Formula	Space group	Functional	m_h* [m_e]
Ba3Sc4Si2Se2O17	Pna21, no. 33	ML-r²SCAN+rVV10	9
Mg2AgSNO8	Pc, no. 7	ML-r2SCAN	10
CsNa2TlF6	I-42d, no. 122	ML-r2SCAN	14
NaSr2AcS4	P1	ML-r²SCAN+rVV10	1.4
PrLa3S6	P21/m, no. 11	ML-r2SCAN	1.0
ordered Ba6Sb2PI1.5Cl1.5	C2/m, no. 12	ML-r²SCAN+rVV10	2.3
YInS3	R-3, no. 148	ML-r²SCAN+rVV10	1.2
Rb2CaNiF6	Fm-3m, no. 225	ML-r²SCAN+U	19